# Predictions of a model fitted to DFT for possibly hypothetical materials

[ML-r2SCAN meta-GGA] TiVSiC (0001) (P-3m1): WF = 4.80 eV
[ML-r²SCAN+rVV10] HgBa3Te4 (102) (I-42m): VBM depth below vacuum = 4.55 eV